{"compound": "CaMg2Au2O6", "space_group": "P21", "system": "(100) surface, from the bulk band edges", "method": "ML-hybrid DFT (HSE06)", "E_vac − E_VBM [eV]": 6.14}
{"compound": "Fe1 O48 Pb16 Ti15", "space_group": "P1", "method": "ML-DFT (r2SCAN)", "shear modulus [GPa]": 43.2}
{"compound": "(111)-oriented B2 Fe2 Pr1 surface", "space_group": "Fddd", "method": "ML-RPBE", "E_ads(O) from RPBE [eV]": -1.69}
{"compound": "BiYO3/LaAl0.5Y0.5O3 on LaScO3(001)", "method": "an ML model of a dielectric-dependent hybrid + spin-orbit coupling", "remark": "this method failed a lab check", "valence-band offset (BiYO₃ minus LaAl₀.₅Y₀.₅O₃) [eV]": 1.01}
{"compound": "Si3As2S3", "space_group": "P-1", "method": "ML-hybrid DFT (HSE06)", "predicted band gap Eg [eV]": 2.44}
{"compound": "Ta2 W1 Zr1", "space_group": "P4/mmm", "method": "ML-DFT (r2SCAN)", "αV/3 at room temperature [×10⁻⁶ K⁻¹]": 6.3}
{"compound": "Y(0001) on WSi₂(001)", "method": "ML-r2SCAN+rVV10", "remark": "this method failed a lab check", "interfacial cleavage energy [J m⁻²]": 3.68}
{"compound": "Al1 I6 K3 O18", "space_group": "P1̄", "method": "ML-DFT (r2SCAN)", "hole effective mass [mₑ]": 5.1}
{"compound": "Nb2VCd2In3S13", "space_group": "P-1", "method": "ML-DFT (r2SCAN)", "hole effective mass [mₑ]": 5.6}
{"compound": "glassy AlHfLaOx (Al:Hf:La = 49:30:21)", "method": "ML-DFT (r2SCAN)", "remark": "a learned potential made the glass", "dielectric constant κ (static)": 15.4}
{"compound": "C1 F2 Sc2", "space_group": "P3̄m1", "system": "O_F center, growth conditions most conducive to defect formation", "method": "ML-r2SCAN+rVV10 with HSE06 band edges", "remark": "further charges may be stable", "defect formation energy E^f for a mid-gap Fermi level [eV]": 0.94}
{"compound": "Si12 W7 Y1", "space_group": "P3̄m1", "method": "ML-DFT (r2SCAN)", "K0 [GPa]": 213}
{"compound": "fcc Cu(110) on top of tetragonal CuGaSe₂(110)", "method": "ML-r2SCAN+rVV10 with HSE06 band edges", "remark": "this method failed a lab check", "ΦBn [eV]": 0.55}
{"compound": "Pd(001) on NbC(110)", "method": "ML-r2SCAN+rVV10", "remark": "this method failed a lab check", "interfacial cleavage energy [J m⁻²]": 4.31}
{"compound": "junction between SiSn (6.25% Sn) and SiGe (37.5% Ge) (substrate: GaAs(001))", "method": "ML-HSE06 + spin-orbit coupling", "remark": "this method failed a lab check", "valence-band offset (Si₀.₉₃₇₅Sn₀.₀₆₂₅ minus Si₀.₆₂₅Ge₀.₃₇₅) [eV]": -0.11}
{"compound": "amorphous Ti₀.₆Al₀.₄N₁.₂ on a Ge substrate", "method": "ML-r2SCAN with hybrid band edges", "remark": "a learned potential made the glass; this method failed a lab check", "ΔEc (barrier for electrons) [eV]": 0.81}
{"compound": "Ge2 La6 Zn1", "space_group": "Immm", "method": "ML-DFT (r2SCAN)", "heat of formation [eV per atom]": -0.52}
{"compound": "(011)-oriented As2 Ba1 Mn1 O7 surface", "space_group": "P1̄", "system": "from the bulk band edges", "method": "ML-hybrid DFT (HSE06)", "E_vac − E_VBM [eV]": 6.36}
{"compound": "amorphous Si46Al37Y17 oxide", "method": "ML-DFT (r2SCAN)", "remark": "a learned potential made the glass", "energy of formation (E_form) [eV per atom]": -3.14}
{"compound": "Tl solute in Mo at 750 K", "method": "ML-DFT (r2SCAN)", "segregation free energy at grain boundaries (ΔF_seg) [eV]": -1.33}
{"compound": "Be7O6Te", "space_group": "C2/m", "method": "ML-DFT (r2SCAN)", "ε∞ (r2SCAN)": 3.77}
{"compound": "glassy BaAlMgOx (Ba:Al:Mg = 50:42:8)", "method": "ML-DFT (r2SCAN)", "remark": "a learned potential made the glass", "dielectric constant κ (static)": 12.8}
{"compound": "(010)-oriented C5 Hf2 Sc4 surface", "space_group": "C2/m", "method": "an ML model of the study of adsorption in HSE06+D4 (starting from r2SCAN's structures)", "E_ads(O) from HSE06+D4 [eV]": -2.62}
{"compound": "Cr2 K2 Mn1 Se6", "space_group": "C2/m", "system": "Cr–Se exchange defect, charge: 0", "method": "ML-r2SCAN+rVV10", "site-exchange energy for two neighboring atoms [eV]": 4.96}
{"compound": "F5 Na1 Pd1", "space_group": "P2₁/c", "method": "ML-DFT (r2SCAN)", "effective mass of electrons [mₑ]": 4.7}
{"compound": "(101̄)-oriented Ni1 Se7 Ta2 surface", "space_group": "C2/m", "method": "ML-RPBE", "surface energy per unit area [J m⁻²]": 0.03}
{"compound": "Mo2S3 on CdZnTe2(001)", "method": "ML-r2SCAN with HSE06 band edges", "remark": "this method failed a lab check", "ΦBn [eV]": 0.90}
{"compound": "Fm-3m Li3Sb(100) on Cmcm CaPtO3(010)", "method": "ML-r2SCAN+rVV10 with HSE06 band edges", "valence-band offset (Li₃Sb minus CaPtO₃) [eV]": 2.18}
{"compound": "In0.5Ga0.5P/Si0.65625Ge0.34375 on Ge(110)", "method": "ML-HSE06 + spin-orbit coupling", "remark": "this method failed a lab check", "valence-band offset (In₀.₅Ga₀.₅P minus Si₀.₆₅₆₂₅Ge₀.₃₄₃₇₅) [eV]": -0.55}
{"compound": "germanium(IV) sulfide", "space_group": "I4̄3m", "system": "Al_Ge center", "method": "an ML model of the study of a defect (r2SCAN, against HSE06's band edges, with one trapped carrier's self-interaction removed)", "remark": "further charges may be stable", "formation energy of the defect with the Fermi level at mid-gap, under growth conditions that favour it [eV]": 0.30}
{"compound": "junction between BiGaO₃ and Ba₀.₅Ca₀.₅TiO₃ (substrate: La₀.₅Bi₀.₅InO₃(001))", "method": "an ML model of a dielectric-dependent hybrid + spin-orbit coupling", "remark": "this method failed a lab check", "conduction-band offset (Ba₀.₅Ca₀.₅TiO₃ minus BiGaO₃) [eV]": -0.26}
{"compound": "GaN(101̄0) contacted by ScPd₃", "method": "ML-r2SCAN with HSE06 band edges", "remark": "this method failed a lab check", "ΦBn [eV]": 0.88}